Machine-learning estimates, not calculations

MgF2(100) [P42/mnm]/Sc2Si2O7(110) [C2/m] stack by estimated r²SCAN+rVV10 → ideal work of separation 1 J/m2
Fm-3m Al(110) on Fm-3m TbTe(100) by estimated r²SCAN+rVV10 → ideal work of separation 0.9 J/m2
BaPd(010) [Cmcm]/TaAs(101) [I41md] stack by estimated r²SCAN+rVV10 → ideal work of separation 1.69 J/m2
In(101) [I4/mmm]/MgBr2(0001) [P-3m1] stack by estimated r²SCAN+rVV10 (remark: this method failed a lab check: work of separation) → ideal work of separation 0.22 J/m2
YbIn(100) [Pm-3m]/HfSi(210) [Pnma] stack by estimated r²SCAN+rVV10 → ideal work of separation 2.05 J/m2
Im-3m Na(111) on R-3m Th3N4(0001) by estimated r²SCAN+rVV10 (remark: this method failed a lab check: work of separation) → ideal work of separation 0.6 J/m2
Zr(0001) [P63/mmc]/Ca2Pt3O8(0001) [R-3m] stack by estimated r²SCAN+rVV10 (remark: this method failed a lab check: work of separation) → ideal work of separation 7.03 J/m2
Ta3B2(100) [P4/mbm]/La(111) [Fm-3m] stack by estimated r²SCAN+rVV10 → ideal work of separation 3.18 J/m2